CuMgF₄ in P2₁/c, monoclinic
functional: ML-r2SCAN
electron effective mass m*: 24 m_0

La₂OGa₁₀ in I4/mmm, tetragonal
functional: ML-r2SCAN
unscreened plasma frequency: 3.7 eV

Sr₀.₅Ca₀.₅HfO₃/CaSnO₃ heterojunction (substrate: BaSnO₃(001))
functional: an ML model of a dielectric-dependent hybrid+SOC
remark: this method failed a lab check
CBO (CaSnO₃ − Sr₀.₅Ca₀.₅HfO₃): -2.3 eV

rhombohedral LiRhO₂(0001) on an orthorhombic GeS(100) substrate
functional: ML-r²SCAN+rVV10 with HSE06 band edges
VBO (LiRhO₂ − GeS): 0.1 eV

hexagonal LiNbO₂(0001) on a tetragonal Ga₂Te₅(101) substrate
functional: ML-r²SCAN+rVV10 with HSE06 band edges
VBO (LiNbO₂ − Ga₂Te₅): 1.1 eV

68.1HfO₂–22PbO–4.9Al₂O₃–4.9Bi₂O₃ glass (mol%)
functional: ML-r2SCAN
remark: a learned potential made the glass
DC dielectric constant: 20

P-3m1 PtSe2(0001) on I4/mcm BaTe2(112)
functional: ML-r²SCAN+rVV10 with HSE06 band edges
remark: this method failed a lab check
Schottky barrier height for electrons: 1.1 eV

K₂RbNa₃Ag₆Te₆ in Imm2, orthorhombic
functional: ML-r²SCAN+U+rVV10
remark: without LO-TO splitting
ω_max(Γ): 191 cm^-1